Machine-learning estimates, not calculations

Task: estimate the surrogate r2SCAN+rVV10 result for a film of fluorite-type PtIn$_2$(110) on hexagonal NbAu$_2$(10$\bar{1}$1).
Answer: work of separation per unit area 2.56 J m-2

Task: estimate the surrogate r2SCAN+rVV10 result for a film of B2 ErMg(110) on hexagonal Cd(0001).
Answer: work of separation per unit area 1.82 J m-2

Task: estimate the surrogate r2SCAN+rVV10 result for Ni(111) deposited on LiYF$_4$(101) (remark: this method failed a lab check: a work of adhesion's change between two substrates).
Answer: interface separation energy 0.54 J m-2

Q: What does surrogate r2SCAN+rVV10 give for a film of Cu3Au-type PaIr$_3$(100) on perovskite LaLuO$_3$(001) (remark: this method failed a lab check: work of separation)?
A: The work of separation per unit area is 1.89 J m-2.

Q: What does surrogate r2SCAN+rVV10 give for a film of cubic Rb$_2$SnCl$_6$(111) on cubic C(110)?
A: The work of separation per unit area is 0.3 J m-2.

Task: estimate the surrogate r2SCAN+rVV10 result for a film of cubic ZrN(100) on hexagonal WN(10$\bar{1}$0).
Answer: work of separation per unit area 2.49 J m-2

Task: estimate the surrogate r2SCAN+rVV10 result for a film of cubic Ba$_3$SnO(111) on fcc Al(111).
Answer: work of separation per unit area 1.49 J m-2

Q: What does surrogate r2SCAN+rVV10 give for a film of fcc Pb(111) on orthorhombic Pt$_2$Ge$_3$(100)?
A: The work of separation per unit area is 1.99 J m-2.

Q: What does surrogate r2SCAN+rVV10 give for a film of delafossite PtCoO$_2$(0001) on monoclinic Sr$_2$Ru$_3$O$_{10}$(100)?
A: The work of separation per unit area is 2.42 J m-2.

Q: What does surrogate r2SCAN+rVV10 give for a film of hexagonal Hf(0001) on cubic RuAl(111)?
A: The work of separation per unit area is 5.61 J m-2.

Task: estimate the surrogate r2SCAN+rVV10 result for a film of L10 NbIr(101) on hexagonal Hf(10$\bar{1}$1).
Answer: work of separation per unit area 4.4 J m-2

Task: estimate the surrogate r2SCAN+rVV10 result for Ba(110) deposited on B-terminated ScB$_2$(0001) (remark: this method has passed no lab check, and failed one on pairs that react).
Answer: interface separation energy 3.11 J m-2

Q: What does surrogate r2SCAN+rVV10 give for a film of cubic LiZn(111) on hexagonal Sr(10$\bar{1}$0)?
A: The work of separation per unit area is 0.96 J m-2.

Q: What does surrogate r2SCAN+rVV10 give for Fm-3m Li3Sb(100) on Pnma Sr3GeO(010)?
A: The work of separation per unit area is 1.3 J m-2.

Task: estimate the surrogate r2SCAN+rVV10 result for a film of cubic Mo$_3$Si(111) on rhombohedral RbHoO$_2$(0001) (remark: this method failed a lab check: work of separation).
Answer: work of separation per unit area 0.5 J m-2

Task: estimate the surrogate r2SCAN+rVV10 result for a film of cubic HfRu(110) on orthorhombic RuB$_2$(110).
Answer: work of separation per unit area 5.03 J m-2

Task: estimate the surrogate r2SCAN+rVV10 result for a film of trigonal Ni$_2$In$_3$(10$\bar{1}$0) on hexagonal PdTe(10$\bar{1}$0).
Answer: work of separation per unit area 1.69 J m-2

Q: What does surrogate r2SCAN+rVV10 give for a film of tetragonal CuAl$_2$(101) on fcc Ag(100)?
A: The work of separation per unit area is 2.23 J m-2.

Task: estimate the surrogate r2SCAN+rVV10 result for a film of cubic LaPt$_2$(111) on monoclinic MoO$_2$(10$\bar{1}$).
Answer: work of separation per unit area 3.1 J m-2

Q: What does surrogate r2SCAN+rVV10 give for a film of cubic MgPd(111) on trigonal Co$_2$AlSi$_2$(01$\bar{1}$1)?
A: The work of separation per unit area is 2.76 J m-2.

Q: What does surrogate r2SCAN+rVV10 give for a film of orthorhombic V$_3$B$_4$(110) on hexagonal PtSb(10$\bar{1}$1)?
A: The work of separation per unit area is 3.26 J m-2.

Task: estimate the surrogate r2SCAN+rVV10 result for Pnma IrGe(001) on I4/m Ti5Te4(110).
Answer: work of separation per unit area 1.51 J m-2

Task: estimate the surrogate r2SCAN+rVV10 result for P63/mmc WB2(0001) on Pnma ZrGe(001).
Answer: work of separation per unit area 3.95 J m-2

Task: estimate the surrogate r2SCAN+rVV10 result for Sb(0001) deposited on MoC(10$\bar{1}$1) (remark: this method has passed no lab check, and failed one on pairs that react).
Answer: interface separation energy 1.54 J m-2

Task: estimate the surrogate r2SCAN+rVV10 result for a film of tetragonal Ni$_3$P(110) on rhombohedral CuRhO$_2$(01$\bar{1}$2) (remark: this method failed a lab check: work of separation).
Answer: work of separation per unit area 2.02 J m-2

Task: estimate the surrogate r2SCAN+rVV10 result for a film of hexagonal Dy(0001) on trigonal InSiTe$_3$(0001) (remark: this method failed a lab check: work of separation).
Answer: work of separation per unit area 1.94 J m-2

Q: What does surrogate r2SCAN+rVV10 give for a film of orthorhombic SiSe$_2$(100) on monoclinic As$_2$Te$_3$(100)?
A: The work of separation per unit area is 0.17 J m-2.

Q: What does surrogate r2SCAN+rVV10 give for Fm-3m LaSe(100) on Fm-3m SrCl2(111) (remark: this method failed a lab check: work of separation)?
A: The work of separation per unit area is 0.48 J m-2.

Q: What does surrogate r2SCAN+rVV10 give for a film of tetragonal TaP(103) on tetragonal Hf$_3$Si$_2$(110)?
A: The work of separation per unit area is 3.67 J m-2.

Q: What does surrogate r2SCAN+rVV10 give for a film of cubic YPd$_3$(100) on cubic ErSb(100)?
A: The work of separation per unit area is 2.45 J m-2.

Q: What does surrogate r2SCAN+rVV10 give for a film of orthorhombic Ni$_2$Ge(101) on tetragonal NbAs(001)?
A: The work of separation per unit area is 4.02 J m-2.

Task: estimate the surrogate r2SCAN+rVV10 result for Ta(110) on Na2O(111) (antifluorite structure) (remark: this method failed a lab check: a work of adhesion's change between two substrates).
Answer: interface separation energy 0.47 J m-2